Machine-learning estimates, not calculations

R-3m Pt2Te3(0001) on I4/mcm W5Si3(100); ML-r2SCAN+rVV10; work of separation (WoS) 1.2 J m-2
Ti(0001) on CaCO3(10−14) (calcite structure); ML-r2SCAN+rVV10 (remark: this method failed a lab check: a work of adhesion's change between two substrates); interfacial cleavage energy 1.15 J m-2